Learned estimates of DFT results (not first-principles results)

ML-r2SCAN+rVV10 predicts that CdCN₂ (011̄2) (R3̄m) covered by RbH (100) (Fm3̄m) (remark: this method failed a lab check) has a work of separation W_sep of 0.50 J/m². ML-HSE06 + spin-orbit coupling gives the ZnSe–In₀.₀₆₂₅Al₀.₉₃₇₅As₀.₉₃₇₅Sb₀.₀₆₂₅ heterointerface grown on CdS(001) (remark: this method failed a lab check) a conduction band step from ZnSe to In₀.₀₆₂₅Al₀.₉₃₇₅As₀.₉₃₇₅Sb₀.₀₆₂₅ of 0.25 eV. ML-r2SCAN+U predicts that CdMnO₂ [R3̄m] has a bulk modulus of 150 GPa. ML-HSE06 hybrid DFT gives Cs₂LiTiSb₂ [Ibam] an electronic contribution to the dielectric constant of 6.58. ML-r2SCAN meta-GGA predicts that the CdTe (110)/Ta₂AlC interface has an areal energy density of the interface of 0.85 J/m². ML-r2SCAN meta-GGA predicts that HfTiMn6CrW3 [P-3m1] has a plasma frequency of 2.12 eV. ML-r2SCAN meta-GGA gives amorphous Si63La18Ti19 oxide (remark: a learned potential made the glass) a static dielectric constant of 9.2. ML-r2SCAN meta-GGA gives a dilute As solute in Ag [Fm-3m] a dissolution energy from the elemental solute of 0.39 eV. ML-r2SCAN with HSE06's shift predicts that Zr₀.₆₅Hf₀.₂Ge₀.₁₁Si₀.₀₄O₁.₈₅₄N₀.₀₉₈ glass (remark: a learned potential made the glass; this method failed a lab check) has a predicted Tauc-plot optical bandgap of 4.50 eV. ML-r2SCAN+U gives Zn₂CrSbO₆ [P2₁/c] a predicted bandgap of 2.26 eV. ML-r2SCAN meta-GGA gives the (202̄1) surface plane of ScB₂ [P6/mmm] a work function Φ of 3.63 eV. an ML model of a dielectric-dependent hybrid + spin-orbit coupling gives the β-(InₓGa₁₋ₓ)₂O₃ (x = 0.25)–β-Al₀.₂₅In₀.₂₅Ga₁.₅O₃ heterointerface grown on β-In₀.₂₅Ga₁.₇₅O₃(010) (remark: this method failed a lab check) a valence band step from β-Al₀.₂₅In₀.₂₅Ga₁.₅O₃ to β-In₀.₅Ga₁.₅O₃ of 0.00 eV. ML-r2SCAN meta-GGA predicts that CaSc₂O₄ [Fd3̄m] has an electronic contribution to the dielectric constant of 3.78. ML-r2SCAN+rVV10 with HSE06 band edges gives Pnma Ir2Si(010) on Fm-3m BaTe(100) (remark: this method failed a lab check) a Schottky barrier Φn of 0.60 eV. ML-r2SCAN meta-GGA gives Ir₃Zr in contact with amorphous HfSiO₄ (remark: a learned potential made the glass) an unrelaxed interfacial separation energy per unit area of 1.77 J/m². ML-r2SCAN+rVV10 predicts that TlInTe₂ [I4/mcm] (remark: without LO-TO splitting) has a highest Γ-point phonon frequency of 186 cm^-1. ML-r2SCAN meta-GGA gives Rb₂Sc₃Zn₁₀N₂₁ [Pca2₁] a predicted bandgap of 1.44 eV. ML-r2SCAN+D3 predicts that As₂₅Sb₆S₅₅Se₁₄ glass (remark: a learned potential made the glass) has a ΔEf of -0.03 eV atom⁻¹. ML-r2SCAN meta-GGA predicts that BaGa in contact with amorphous Al₂O₃ (remark: a learned potential made the glass; this method failed a lab check) has an effective work function of the metal on the dielectric of 3.25 eV. ML-r2SCAN+rVV10 gives Rb₂TiInCl₅F₄ [P1̄] an elastic shear modulus of 8.9 GPa. ML-r2SCAN meta-GGA predicts that W₃Cr in contact with amorphous HfO₂ (remark: a learned potential made the glass) has an unrelaxed interfacial separation energy per unit area of 2.97 J/m². ML-r2SCAN+rVV10 predicts that Pt3GeSe5 [P-1] has a predicted bandgap of 0.00 eV. ML-r2SCAN meta-GGA predicts that RbNaOs₂O₈ [P1̄] has a CBM effective mass of 11.9 m0. ML-r2SCAN+U gives SrV₈O₁₈ [P2/c] a bulk modulus of 80 GPa. an ML model of a learned potential gives Ge₁₄Sb₁₀Te₃₈Se₃₈ glass a volumetric mass density of 4.96 g cm⁻³. ML-RPBE gives the (001) surface of SrPd5Zn [I-4m2] a nitrogen adsorption energy calculated with the RPBE functional of 0.66 eV. ML-r2SCAN+rVV10 predicts that C₂₈H₂₀N₆ [P1̄] has an elastic shear modulus of 5.4 GPa. ML-r2SCAN meta-GGA predicts that ScCu₈Zn₄ [I4/mmm] has an elastic shear modulus of 41.8 GPa. ML-r2SCAN meta-GGA gives the (112̄0) surface plane of ZrAlCu₃ [P3m1] a work function Φ of 4.52 eV. ML-r2SCAN meta-GGA predicts that La₀.₇₅Si₀.₁₇Sc₀.₀₈O₀.₆₃₄N₀.₆₃₄ glass (remark: a learned potential made the glass) has a static dielectric constant of 26.6. an ML model of a dielectric-dependent hybrid + spin-orbit coupling predicts that β-Al0.5In0.25Ga1.25O3/β-Al1.5Ga0.5O3 on β-Ga2O3(010) (remark: this method failed a lab check) has a valence band step from β-Al₁.₅Ga₀.₅O₃ to β-Al₀.₅In₀.₂₅Ga₁.₂₅O₃ of 0.23 eV. ML-r2SCAN meta-GGA gives the AlGaSb₂ (001)/BeCo interface an areal energy density of the interface of 0.86 J/m².